According to ML-r²SCAN+rVV10, SbSiSe3 in Aem2, orthorhombic has an electron band mass of 0.39 m_0. At the ML-r²SCAN+rVV10 level, Na2C6O4Br2·2H2O in P21/c, monoclinic shows an electron band mass of 3.9 m_0. At the ML-r²SCAN+U level, Ba2LuMoO6 in P21/c, monoclinic shows an electron band mass of 0.96 m_0. According to ML-r²SCAN+U, CaSnSrRuO6 in Pc, monoclinic has an electron band mass of 6.6 m_0. According to ML-r2SCAN, BaSrCd2O2S2 in P3m1, trigonal has an electron band mass of 0.28 m_0. At the ML-r²SCAN, without spin-orbit coupling, over all directions level, Na2MnSiSe4 in C2, monoclinic shows an electron band mass of 1.60 m_0. According to ML-r²SCAN+rVV10, MgSeS2 in C2/c, monoclinic has an electron band mass of 0.38 m_0. At the ML-r²SCAN+U level, Ba12Ho3V2S3O28 in P4/n, tetragonal shows an electron band mass of 8.6 m_0. According to ML-HSE06, Rb3YBa2Te6 in C2/m has an electron band mass of 0.71 m_0. According to ML-r²SCAN+rVV10, U7Tl14Mo2Se43S3 in P42/m, tetragonal has an electron band mass of 7.5 m_0. According to ML-r²SCAN+rVV10, C14H34B18CoOS4 in P1 has an electron band mass of 9.6 m_0. According to ML-r2SCAN, Ca2YO3Cl in P4/nmm, tetragonal has an electron band mass of 0.60 m_0. According to ML-r2SCAN, SrHgAs2O7 in P-1, triclinic has an electron band mass of 0.42 m_0. At the ML-r²SCAN+rVV10 level, Tl2PdF6 in Fm-3m, cubic shows an electron band mass of 1.43 m_0. At the ML-r2SCAN level, ScRh3S4Cl3F in P222 shows an electron band mass of 1.05 m_0. According to ML-r2SCAN, NbON in I41md, tetragonal has an electron band mass of 0.52 m_0. According to ML-r²SCAN+rVV10, Rb2Ge3Br8 in C2/m, monoclinic has an electron band mass of 0.60 m_0. At the ML-r²SCAN+rVV10 level, C35H30BrTeN4O4 in P1, triclinic shows an electron band mass of 10.5 m_0. At the ML-r2SCAN level, LaCuCd2S4 in Cmcm, orthorhombic shows an electron band mass of 0.38 m_0. At the ML-r²SCAN+rVV10 level, MnHf3S8 in R-3m, rhombohedral shows an electron band mass of 0.81 m_0. According to ML-r²SCAN+rVV10, Sr2SeI2 in R-3m has an electron band mass of 0.62 m_0. According to ML-r2SCAN, Y2MgRuO6 in P-4m2, tetragonal has an electron band mass of 3.6 m_0. According to ML-r2SCAN, Pb3ZrTi2O9 in Pmm2, orthorhombic has an electron band mass of 1.35 m_0. According to ML-r2SCAN, Rb2CO3 in C2/c, monoclinic has an electron band mass of 0.56 m_0.